# Estimates from a network trained on simulations for known or invented materials

* film of orthorhombic MoO3(100) on W(100) (Pm-3n): ML-r2SCAN+rVV10 (remark: this method failed a lab check) interfacial work of separation 3.2 J m⁻²
* Ca1 In2 P2 [P63/mmc, #194], O_P: ML-r2SCAN with HSE06 band edges (remark: further charges may be stable) (0/-) CTL above the VBM 0.4 eV